ML-HSE06+D3 predicts that HgCu₂SnO₂Se₂ [C2] has an atomic volume of 18.4 Å3/atom.
ML-DFT-r2SCAN predicts that Y4Tm2SO12 [R-3] has a wavenumber of the most intense infrared band of 412 cm^-1.